Crystal, Symmetry, Functional, Remark, Result
Na5YTe4O16, "P1, triclinic", ML-r2SCAN, -, enthalpy of formation -1.70 eV atom⁻¹
monoclinic Ba3P14(10-1)/defect chalcopyrite ZnIn2Te4(100) heterojunction, -, ML-r2SCAN+rVV10 with HSE06 band edges, -, valence band discontinuity ΔE_v (positive if higher in Ba3P14) -0.41 eV
BaBiF5, "Pbcm, orthorhombic", ML-GW (G₀W₀@r2SCAN), -, estimated E_gap 8.34 eV
amorphous tellurium barium strontium oxide (Te0.58Ba0.36Sr0.06O1.58), -, ML-r2SCAN+rVV10, a learned potential made the glass, mass density 5.25 g/cm3